Machine-learning estimates, not calculations

Crystal, Method, Remark, Result
film of Tm(10-10) on HoRh(110), ML-predicted r2SCAN+rVV10, -, separation work 2.64 J/m^2
film of CuAu3(110) on LaScO3(001), ML-predicted r2SCAN+rVV10, this method failed a lab check: work of separation, separation work 1.56 J/m^2
film of hexagonal La(0001) on B6P(10-11), ML-predicted r2SCAN+rVV10, this method failed a lab check: work of separation, separation work 3.59 J/m^2
film of OsP2(010) on c-BN(111)B, ML-predicted r2SCAN+rVV10, -, separation work 1.86 J/m^2
film of TiAlN2(001) [rock salt (100)] on As2Te3(100), ML-predicted r2SCAN+rVV10, this method failed a lab check: work of separation, separation work 0.84 J/m^2
film of Pt(100) on TaRuSb(110), ML-predicted r2SCAN+rVV10, this method failed a lab check: work of separation, separation work 4.43 J/m^2
film of BaBr2(100) on KHgF3(100), ML-predicted r2SCAN+rVV10, -, separation work 1.06 J/m^2
film of δ-NbN(100) on ThN(100), ML-predicted r2SCAN+rVV10, -, separation work 2.44 J/m^2
film of TaB2(10-11) on PdGe(101), ML-predicted r2SCAN+rVV10, -, separation work 2.24 J/m^2
film of CuMnAs(100) on Ir(111), ML-predicted r2SCAN+rVV10, -, separation work 3.89 J/m^2
film of Ca4Sb2O(001) on SrHCl(001), ML-predicted r2SCAN+rVV10, -, separation work 0.23 J/m^2
film of ZrB2(0001) on K2Te(110), ML-predicted r2SCAN+rVV10, this method failed a lab check: work of separation, separation work 1.02 J/m^2
film of Ca2Pt3O8(0001) on RbSmO2(0001), ML-predicted r2SCAN+rVV10, -, separation work 1.05 J/m^2
Tl(0001) on B-ended Ta2B(001), ML-predicted r2SCAN+rVV10, "this method has passed no lab check, and failed one on pairs that react", ideal work of separation (W_sep) 1.62 J/m^2
film of SrZn2P2(0001) on CaIn2P2(0001), ML-predicted r2SCAN+rVV10, -, separation work 1.32 J/m^2
film of BaSnO3(100) on As2Se3(010), ML-predicted r2SCAN+rVV10, -, separation work 0.45 J/m^2
film of Tb(0001) on ZrRu(110), ML-predicted r2SCAN+rVV10, -, separation work 3.34 J/m^2
Fm-3m VN(100) on Pm-3m BaMoO3(110), ML-predicted r2SCAN+rVV10, -, separation work 1.23 J/m^2
film of PdCu3(110) on TaRuSb(110), ML-predicted r2SCAN+rVV10, this method failed a lab check: work of separation, separation work 3.28 J/m^2
film of ScAlN2(100) [wurtzite (11-20)] on PtS(110), ML-predicted r2SCAN+rVV10, -, separation work 1.9 J/m^2
film of tetragonal YSi2(101) on GaAs(110), ML-predicted r2SCAN+rVV10, this method failed a lab check: work of separation, separation work 1.31 J/m^2
film of AlSb(111)B on rhombohedral Ga2O3(0001), ML-predicted r2SCAN+rVV10, -, separation work 1.37 J/m^2
I4/mcm Ta2B(101) on P4/nmm Ta2Se(001), ML-predicted r2SCAN+rVV10, -, separation work 1.86 J/m^2
film of TaGe2(0001) on Y5Ge3(0001), ML-predicted r2SCAN+rVV10, -, separation work 2.63 J/m^2
film of ZrS(001) on RuAl(100), ML-predicted r2SCAN+rVV10, -, separation work 3.18 J/m^2
P21/m TaSe3(001) on Pm-3m TiIr3(111), ML-predicted r2SCAN+rVV10, -, separation work 2.22 J/m^2
I41/amd Sn(101) on I4/mmm HfH2(101), ML-predicted r2SCAN+rVV10, -, separation work 1.84 J/m^2
Na(110) on CaZrO3(001), ML-predicted r2SCAN+rVV10, this method failed a lab check: a work of adhesion's change between two substrates, ideal work of separation (W_sep) 0.62 J/m^2
Pd(111) on SrO(110), ML-predicted r2SCAN+rVV10, this method failed a lab check: a work of adhesion's change between two substrates, ideal work of separation (W_sep) 1.57 J/m^2
Ca(111) on TaC(001) (rock salt structure), ML-predicted r2SCAN+rVV10, "this method has passed no lab check, and failed one on pairs that react", ideal work of separation (W_sep) 1.88 J/m^2
film of PtSi(100) on CaCN2(11-20), ML-predicted r2SCAN+rVV10, this method failed a lab check: work of separation, separation work 1.39 J/m^2
film of TaB(010) on AlGaN2(010) [wurtzite (10-10)], ML-predicted r2SCAN+rVV10, this method failed a lab check: work of separation, separation work 3.49 J/m^2